interface of In₀.₅₆₂₅Al₀.₄₃₇₅P with Ge₀.₉₀₆₂₅Sn₀.₀₉₃₇₅, pseudomorphic on GaAs₀.₃₇₅Sb₀.₆₂₅(110) / ML-HSE06 + spin-orbit coupling (remark: this method failed a lab check) / electron barrier from the first layer into the second -0.66 eV
non-crystalline Y₀.₅₂Si₀.₃La₀.₁₈O₁.₀₈₁N₀.₃₈ / ML-DFT (r2SCAN) (remark: a learned potential made the glass) / formation energy -2.97 eV/atom
Rb₂YSbSe₂S₂ (#166) / ML-hybrid DFT (HSE06) / predicted band gap 1.65 eV
Ti (0001)/baryte-type BaSO₄ (100) interface / ML-r2SCAN+rVV10 with HSE06 band edges / electron barrier 2.42 eV
Na2Sr7Li2SbO11 (I41/a) / ML-DFT (r2SCAN) / predicted band gap 0.55 eV
Zn4Te3Se (P-43m), Zn migration by the interstitial mechanism, charge: 2, path: the easiest / ML-HSE06 on a learned potential's paths / migration barrier 0.52 eV
PdGe₂Si₂₁O₄₈ (#5), temperature: 300 / ML-DFT (r2SCAN) / mean lattice thermal conductivity with one isotope of each element at 300 K by the Boltzmann equation in r2SCAN 2.84 W/(m K)
Cs₂KNdTlSF₇ (#225) / ML-DFT (r2SCAN) / shear modulus 15.1 GPa
KTl₇Sn₂O₈ (#2) / ML-r2SCAN, without spin-orbit coupling, over all directions / mean electron mass 0.51 m_e
SrCaPtAl (R3m) / ML-r2SCAN+rVV10 / energy of formation -0.68 eV/atom
NbO on H-terminated diamond(001) / ML-r2SCAN with HSE06 band edges (remark: this method failed a lab check) / electron barrier 4.74 eV
Mg₃B₉TeSe₂N₉ (#2) / ML-DFT (r2SCAN) / hole mass 0.97 m_e
MnPtAu₆ (#12) / ML-DFT (r2SCAN) / plasma frequency 5.68 eV
Cmcm Ta₃N₅ (001)/P6₃/mmc WSe₂ (0001) heterojunction / ML-r2SCAN+rVV10 with HSE06 band edges / valence offset (film less substrate) 0.13 eV
Na₂Co₅O₁₀ (#1) / ML-r2SCAN+U / energy of formation -1.21 eV/atom
Ca4MgAu5 (P4/mmm) / ML-DFT (r2SCAN) / predicted band gap 0.00 eV
CuFeO₃ (#62) / ML-DFT (r2SCAN) / static permittivity 26.0
Pb2TeS (R-3m) / ML-DFT (r2SCAN) / energy of formation -0.55 eV/atom
interface of LaAl₀.₂₅Y₀.₇₅O₃ with LaScO₃, pseudomorphic on BaHf₀.₂₅Sn₀.₇₅O₃(001) / an ML model of a dielectric-dependent hybrid + spin-orbit coupling (remark: this method failed a lab check) / electron barrier from the first layer into the second -0.55 eV
two-layer PbLa₂S₄ / ML-r2SCAN+rVV10 (remark: this method failed a lab check) / work of separation 0.360 J/m²
ScCu₃(100) surface (#115) / ML-DFT (r2SCAN) / surface energy 1.53 J/m2
Cd0.125Zn0.875O/Al0.625Ga0.375N on Mg0.125Zn0.875O(0001) / ML-HSE06 + spin-orbit coupling (remark: this method failed a lab check) / electron barrier from the first layer into the second 1.35 eV
ScTa₂NbC₄ (#10) / ML-DFT (r2SCAN) / plasma frequency 5.77 eV
Fm-3m Ag(111) on R-3m SmSI(0001) / ML-r2SCAN+rVV10 with HSE06 band edges (remark: this method failed a lab check; 4f levels left out) / electron barrier 0.41 eV
Ba2LaSc2AlO8 (Pmc21), neutral O vacancy, O-rich / ML-DFT (r2SCAN) / defect formation energy 6.58 eV
Na3AmBr6 (R3) / ML-r2SCAN+rVV10 / hole mass 9.9 m_e
Cr(NH3)3Br3 (P-1), (101) surface / ML-r2SCAN+U / surface energy 0.13 J/m2
LaTl (Amm2) / ML-DFT (r2SCAN) / plasma frequency 2.53 eV
Ta₃Tl/a-SiO₂ interface / ML-DFT (r2SCAN) (remark: a learned potential made the glass; this method failed a lab check) / effective work function 4.07 eV
GaAl3Te6 (Pm) / ML-DFT (r2SCAN) (remark: without LO-TO splitting) / top optical phonon 362 cm-1
Ga₂OF₄(010) surface (#14) / ML-DFT (r2SCAN) / surface energy 0.64 J/m2
Sr₄PdSe₃(310) surface (#221), from the bulk band edges / ML-hybrid DFT (HSE06) / ionization energy 3.96 eV